Machine-learning estimates, not calculations

According to ML-r2SCAN+rVV10, I41/amd Sn(100) on Fm-3m Co(110) has a work of separation of 2.98 J/m2.
According to ML-r2SCAN+rVV10, Sc(0001) bonded to KTaO₃(110) (cubic perovskite type) (remark: this method failed a lab check: a work of adhesion's change between two substrates) has a work of separation of 2.41 J/m2.
According to ML-r2SCAN+rVV10, the tetragonal Ga₂AsP(100) [zincblende (110)]/orthorhombic Sr₂Ta₂O₇(010) interface has a work of separation of 0.94 J/m2.
At the ML-r2SCAN+rVV10 level, the cubic HfN(100)/rhombohedral MgTiO₃(01-12) interface (remark: this method failed a lab check: work of separation) shows a work of separation of 1.5 J/m2.
At the ML-r2SCAN+rVV10 level, Pm-3m ErMg(110) on Pm-3m SrZrO3(110) (remark: this method failed a lab check: work of separation) shows a work of separation of 1.85 J/m2.
At the ML-r2SCAN+rVV10 level, P6/mmm ScB2(11-20) on P4/mcc TaTe4(100) shows a work of separation of 1.35 J/m2.
At the ML-r2SCAN+rVV10 level, the orthorhombic Sb₂S₃(100)/tetragonal ZnF₂(100) interface shows a work of separation of 0.32 J/m2.
At the ML-r2SCAN+rVV10 level, the cubic ZrN(100)/orthorhombic AgCd₂GaS₄(100) interface (remark: this method failed a lab check: work of separation) shows a work of separation of 1.32 J/m2.
According to ML-r2SCAN+rVV10, P63/mmc Hf(0001) on Pm-3m LuMg(100) has a work of separation of 2.91 J/m2.
According to ML-r2SCAN+rVV10, the orthorhombic MoO₃(100)/orthorhombic ZrGeTe₄(010) interface has a work of separation of 0.25 J/m2.
At the ML-r2SCAN+rVV10 level, the monoclinic LiTa₃O₈(110)/cubic CuI(110) interface shows a work of separation of 0.33 J/m2.
According to ML-r2SCAN+rVV10, the cubic PrPt₂(111)/cubic Li₂Te(111) interface (remark: this method failed a lab check: work of separation) has a work of separation of 1.08 J/m2.
According to ML-r2SCAN+rVV10, Pnma HfSi(001) on P4/mmm TiAl(101) has a work of separation of 2.95 J/m2.
According to ML-r2SCAN+rVV10, Fe(110) bonded to CaMoO₄(001) (scheelite type) (remark: this method failed a lab check: a work of adhesion's change between two substrates) has a work of separation of 1.48 J/m2.
According to ML-r2SCAN+rVV10, the cubic ScNi₂(110)/tetragonal NbP(001) interface has a work of separation of 4.61 J/m2.
According to ML-r2SCAN+rVV10, the tetragonal Zr₃Te(101)/TaN(10-11) [P-6m2] interface has a work of separation of 3.32 J/m2.
According to ML-r2SCAN+rVV10, the tetragonal TaMoN(001)/hexagonal MoS₂(0001) interface (remark: this method failed a lab check: work of separation) has a work of separation of 0.9 J/m2.
According to ML-r2SCAN+rVV10, the W(110) [Im-3m]/orthorhombic Ni₂Si(100) interface has a work of separation of 4.76 J/m2.
At the ML-r2SCAN+rVV10 level, the trigonal Ti₆O(0001)/orthorhombic Si₂N₂O(010) interface (remark: this method failed a lab check: work of separation) shows a work of separation of 3.67 J/m2.
At the ML-r2SCAN+rVV10 level, Pm-3m CoGa(110) on P63mc ZnO(11-20) (remark: this method failed a lab check: work of separation) shows a work of separation of 1.29 J/m2.
According to ML-r2SCAN+rVV10, the trigonal TiS₂(0001)/orthorhombic PdS₂(001) interface has a work of separation of 0.32 J/m2.
At the ML-r2SCAN+rVV10 level, P6/mmm CoSn(0001) on Pm-3m TmTl(111) shows a work of separation of 3.03 J/m2.
At the ML-r2SCAN+rVV10 level, the cubic Sc₃InN(110)/cubic RbCaF₃(110) interface (remark: this method failed a lab check: work of separation) shows a work of separation of 1.2 J/m2.
At the ML-r2SCAN+rVV10 level, the orthorhombic YGe₃(001)/cubic Nb(110) interface shows a work of separation of 3.06 J/m2.